Estimates for ideal, clean interfaces

Crystal	Theory	Remark	Interface separation energy [J/m^2]
orthorhombic YSi (001) on orthorhombic Ca2SiO4 (010)	ML-r²SCAN+rVV10	this method failed a lab check: work of separation	1.41
cubic V3Ge (110) on hcp Lu (10-10)	ML-r²SCAN+rVV10	-	3.62
fcc Rh (111) on wurtzite-derived Zn2PN3 (100)	ML-r²SCAN+rVV10	this method failed a lab check: work of separation	2
cubic ZrB12 (100) on TiSi2-type RuAl2 (101)	ML-r²SCAN+rVV10	this method failed a lab check: work of separation	3.47